Machine-learning estimates, not calculations

Within ML-predicted HSE06, one O atom in an interstitial position paired with a single Sc atom replacing Si at nearest-neighbour distance in 4H-SiC (remark: shallow levels aren't counted) is found to have a +1/0 charge-state transition energy above the VBM of 0.54 eV.
The N interstitial as a nearest neighbour of Au on the Si sublattice in silicon was studied in surrogate HSE06 (remark: shallow levels aren't counted), where its location of ε(+1/0) above the valence band edge equals 0.13 eV.
Interstitial potassium diffusion in Ge [Fd-3m] (diamond-cubic, charge +1) was studied in estimated r2SCAN, where its migration barrier equals 1.29 eV.
The -6 state of the Cd_Zr-V_Zr pair in monoclinic ZrO2 was studied in estimated r2SCAN, where its long-range migration barrier equals 2.3 eV.
Within ML-estimated HSE06, the Y_Si substitutional defect and the O-on-N substitution side by side in β-Si3N4 is found to have a binding energy (positive if they attract) (O_N(-1) + Y_Si(-1) → O_N–Y_Si(-2)) of 0.38 eV.
A nearest-neighbor pair of oxygen substituting for nitrogen and germanium at a boron site in cubic BN was studied in ML-HSE06, where its binding energy with pair and constituents neutral equals 3.78 eV.
Within estimated HSE06, a Fe_i interstitial beside a titanium atom occupying a zinc site in wurtzite ZnO [P63mc] is found to have a binding energy of the +1 complex of 0.16 eV.
The Si_O-Sn_Al complex in α-Al2O3 [R-3c] was studied in surrogate HSE06 (remark: shallow levels aren't counted), where its +7/+5 thermodynamic level (from VBM) equals 0.73 eV.
Substitutional Zn on the C sublattice next to a C vacancy in C [Fd-3m] was studied in ML-predicted HSE06, where its binding energy when E_F lies at the valence band's top equals 6.46 eV.
Within ML-HSE06, one P atom in place of a host O atom immediately neighbouring C at a site normally held by Hf in ferroelectric orthorhombic HfO2 is found to have a neutral binding energy of 2.65 eV.
Within ML-predicted HSE06, As on Ga's site next to Mo on Ga's site in zinc-blende GaAs [F-43m] (remark: shallow levels aren't counted) is found to have a +3/+2 thermodynamic level (from VBM) of 0.12 eV.
A complex of lithium in place of one silicon atom and interstitial carbon in low quartz (SiO2) was studied in ML-HSE06 (remark: shallow levels aren't counted), where its +1/0 thermodynamic level (from VBM) equals 2.99 eV.
Within ML-estimated HSE06, an interstitial C atom and P at a site normally held by N side by side in wurtzite GaN is found to have a binding energy (positive if they attract) (P_N(0) + C_i(+1) → P_N–C_i(+1)) of 0.43 eV.
Substitutional Cl on the O sublattice diffusing with a O vacancy carrying total charge +1 in In2O3 [Ia-3] (bixbyite) was studied in surrogate HSE06, where its rate-limiting migration barrier equals 2.81 eV.
W_int^+2 in YOF [R-3m] (rhombohedral) was studied in ML-predicted r2SCAN, where its hopping barrier for long-range diffusion equals 1.69 eV.
Within estimated r2SCAN, the +6 state of Mo in interstitial configuration in HfSiO4 [I41/amd] (zircon-type) is found to have a diffusion barrier of 1.38 eV.
Within surrogate HSE06, substitutional Ag on the Cu sublattice paired with a P_O substitution in cuprite (Cu2O) is found to have a pair binding energy at total charge 0 of 0.48 eV.
Within ML-predicted HSE06, rhenium in place of one hafnium atom beside magnesium on the hafnium site in HfZrO4 [Pc] (an ordered alloy) is found to have an energy lowering upon pairing, Mg_Hf(-2) + Re_Hf(0) → Mg_Hf–Re_Hf(-2) of 0.1 eV.
Within ML-predicted HSE06, the Be-on-W substitution and one Mg atom in place of a host W atom on neighbouring sites in bulk 2H-WSe2 (remark: shallow levels aren't counted) is found to have a -1/-2 transition level relative to the CBM (downward) of 0.7 eV.
As on Ge's site next to interstitial Fe in argutite (GeO2) was studied in ML-estimated HSE06, where its E_B (neutral) equals 1.32 eV.
Y atom at an interstitial site in charge state +3 in La2O3 (hexagonal) was studied in estimated r2SCAN, where its hopping barrier for long-range diffusion equals 1.59 eV.
Within ML-estimated HSE06, the nearest-neighbour pair of Te substituting for O and a single C atom replacing Si in sinoite (Si2N2O) (remark: shallow levels aren't counted) is found to have a transition level above valence band (+2/+1) of 0.93 eV.
Within ML-HSE06, interstitial H beside Mo on the Al site in w-AlN (remark: shallow levels aren't counted) is found to have a transition level above valence band (0/-1) of 4.15 eV.
One Nb atom in place of a host Ti atom directly beside a single Ge atom replacing Ti in anatase TiO2 was studied in ML-estimated HSE06, where its binding energy (positive if they attract) (Fermi level at the host's own trapped hole's level) equals 0.02 eV.